Estimates, from a fitted model

# ML-estimated electron affinity [eV]; ML-estimated highest phonon frequency [cm^-1]; ML-estimated enthalpy of formation ΔH_f [eV/atom]; ML-estimated band gap [eV]
Mg(BiSe2)2, 4.55, 212, -0.61, 0.59
Zn₀.₂Mg₀.₈S (zinc magnesium sulfide), 2.81, 389, -1.58, 4.5
monoclinic TaI₅ (tantalum iodide) (#14), 4.43, 214, -0.48, 1.4
MgAg₂SnS₄ (magnesium silver tin sulfide), 4.85, 369, -0.65, 2.2
Zn₁.₇₂Sn₀.₂₈N₂ (zinc tin nitride), 3.85, 722, -0.08, 1.6
Zr3Zn2O8, 2.25, 718, -3.17, 4.7
Y₂Se₃ (yttrium selenide), 3.37, 224, -2.14, 2.2
MgW₃S₇ (magnesium tungsten sulfide), 4.45, 467, -0.92, 1.0